Surrogate-model predictions

Task: estimate the estimated HSE06 result for a complex of a Fe interstitial defect and an As-for-La substitution in rhombohedral perovskite LaAlO3.
Answer: pair binding energy ((As_La–Fe_i)^{+1} from As_La^{0} + Fe_i^{+1}, > 0 is attractive) 1.15 eV

Task: estimate the estimated r2SCAN result for interstitial Sn diffusion in Al5 O12 Y3 (Ia-3d, #230) (garnet, charge state +4).
Answer: migration barrier 1.67 eV

Task: estimate the surrogate HSE06 result for a complex of a Zr-for-Al substitution and a Zn-for-Al substitution in Al1 N1.
Answer: pair binding energy ((Zn_Al–Zr_Al)^{-1} from Zn_Al^{-1} + Zr_Al^{0}, > 0 is attractive) 0.18 eV

Q: What does estimated HSE06 give for a complex of a Ti-for-Hf substitution and a Sc-for-Si substitution in hafnon (HfSiO4)?
A: The pair binding energy ((Sc_Si–Ti_Hf)^{-3} from Sc_Si^{-1} + Ti_Hf^{-2}, > 0 is attractive) is -0.49 eV.

Q: What does ML-estimated HSE06 give for a complex of a Zn-for-Al substitution and a Be-for-Al substitution in Al1 As1?
A: The pair binding energy (Fermi level in the middle of the gap, > 0 is attractive) is -0.37 eV.

Q: What does ML-estimated HSE06 give for Ti on Sn's site next to interstitial H in alpha-SnO (P4/nmm)?
A: The pair binding energy ((Ti_Sn–H_i)^{+1} from Ti_Sn^{0} + H_i^{+1}, > 0 is attractive) is 0.13 eV.

Task: estimate the ML-estimated r2SCAN result for interstitial Co diffusion in Se1 Zn1 (charge state +1).
Answer: migration barrier 0.44 eV

Task: estimate the surrogate HSE06 result for a complex of a Be interstitial defect and a Be-for-Al substitution in α-Al2O3.
Answer: pair binding energy (Fermi level at the conduction band minimum, > 0 is attractive) 0.59 eV

Task: estimate the estimated HSE06 result for a complex of an O vacancy defect and a Cd-for-Y substitution in cubic Y2O3 (Ia-3, #206).
Answer: pair binding energy ((Cd_Y–Vac_O)^{-1} from Cd_Y^{-1} + Vac_O^{0}, > 0 is attractive) 0.97 eV

Task: estimate the ML-predicted r2SCAN result for P migration by the interstitial mechanism in ZnTe (F-43m) (zinc-blende, charge +3).
Answer: migration barrier 0.92 eV

Task: estimate the ML-predicted HSE06 result for a complex of a Ni interstitial defect and an I-for-S substitution in 2H-WS2.
Answer: pair binding energy (neutral pair from neutral constituents, > 0 is attractive) -0.1 eV

Q: What does ML-HSE06 give for Na on Ga's site next to a vacancy of Ga in β-Ga2O3 (C2/m)?
A: The pair binding energy (neutral pair from neutral constituents, > 0 is attractive) is 2.35 eV.

Task: estimate the estimated HSE06 result for As on S's site next to Li on Mo's site in 2H-MoS2 (P63/mmc) (remark: shallow levels aren't counted).
Answer: (−2/−3) charge transition level above the VBM 1.42 eV

Task: estimate the estimated HSE06 result for Mo on In's site next to Ti on In's site in bixbyite In2O3 (Ia-3).
Answer: pair binding energy (Fermi level at the conduction band minimum, > 0 is attractive) -0.29 eV

Task: estimate the ML-estimated HSE06 result for the Lu–vacancy pair moving on the Si sublattice in Si (charge state +1).
Answer: migration barrier 2.66 eV

Q: What does estimated HSE06 give for a complex of an O vacancy defect and a Ta-for-Be substitution in wurtzite BeO (remark: shallow levels aren't counted)?
A: The (−2/−3) charge transition level above the VBM is 8.04 eV.

Q: What does ML-HSE06 give for a complex of an O-for-C substitution and an In-for-Si substitution in 4H-SiC (remark: shallow levels aren't counted)?
A: The (+1/0) charge transition level above the VBM is 2.58 eV.

Task: estimate the ML-predicted HSE06 result for interstitial N diffusion in Ga1 Sb1 (charge state +1).
Answer: migration barrier 0.86 eV

Task: estimate the surrogate HSE06 result for a complex of a Mg-for-In substitution and an As-for-Ga substitution in Ga1 In1 O4 Zn1 (P2/m, #10) (atomically ordered alloy).
Answer: pair binding energy ((As_Ga–Mg_In)^{+1} from As_Ga^{+2} + Mg_In^{-1}, > 0 is attractive) 0.66 eV

Task: estimate the estimated r2SCAN result for interstitial W diffusion in In1 P1 (charge state +2).
Answer: migration barrier 1.38 eV

Q: What does ML-predicted HSE06 give for a complex of a Li interstitial defect and a Cl interstitial defect in Cd1 Te1?
A: The pair binding energy ((Cl_i–Li_i)^{0} from Cl_i^{-1} + Li_i^{+1}, > 0 is attractive) is 0.53 eV.

Q: What does surrogate HSE06 give for a complex of a Be interstitial defect and an Ag-for-Zn substitution in O1 Zn1?
A: The pair binding energy (neutral pair from neutral constituents, > 0 is attractive) is 3.1 eV.

Q: What does ML-HSE06 give for a complex of a F interstitial defect and a La-for-Hf substitution in m-HfO2?
A: The pair binding energy ((La_Hf–F_i)^{0} from La_Hf^{0} + F_i^{0}, > 0 is attractive) is 1.79 eV.

Q: What does ML-predicted HSE06 give for a complex of a Sc-for-Zr substitution and an Al-for-Si substitution in O4 Si1 Zr1 (I4_1/amd, #141) (remark: shallow levels aren't counted)?
A: The (+1/0) charge transition level above the VBM is 0.25 eV.